Compound, Space group, Case, Theory, Remark, Result
monoclinic Al3AgTe8I4, Cc, -, ML-r2SCAN+rVV10, -, hole mass 1.88 m_e
monoclinic Zn6H14Sb4, C2/c, -, ML-r2SCAN+rVV10, -, mean electron effective mass 0.47 electron masses
glassy TiO2-SiO2-SrO (molar ratio 53:43:4), -, -, ML-r2SCAN+rVV10, a learned potential made the glass, density 3.08 g/cm³
cubic MnRh, Pm-3m, -, ML-r²SCAN, -, shear modulus 82 GPa
Ti2CuNb8, C2/m, -, ML-r²SCAN, -, formation energy 0.05 eV per atom
K2ZrSi3O9, R3, -, ML-r2SCAN+rVV10, -, shear modulus 38.4 GPa
orthorhombic Ag5AlS4, Ama2, -, ML-r2SCAN+rVV10, -, mean lattice thermal conductivity with one isotope of each element at 300 K by the Boltzmann equation in r2SCAN 0.297 W/(m K)
K2Y6Cd3RhF30, R3m, -, ML-r²SCAN, -, static dielectric constant 10.3
"Ca0.5Pb0.5Zr0.25Ti0.75O3/Ba0.5Sr0.5Zr0.5Ge0.5O3 heterostructure, coherently strained to (001)-oriented NaNbO3", -, -, an ML model of a dielectric-dependent hybrid with spin–orbit coupling, this method failed a lab check, electron barrier from the first layer into the second 2.39 eV
monoclinic C6H6Br3N, P2_1/m, N-on-C antisite (NC), ML-r2SCAN with HSE06 band edges, further charges may be stable, transition level above valence band (0/-1) 1.72 eV
trigonal AcZr2N3, P-3m1, -, ML-GGA-PBEsol, -, estimated band gap 0.00 eV
cubic nickel, Fm-3m, Mn at infinite dilution, ML-r²SCAN, -, heat of solution from its element -0.43 eV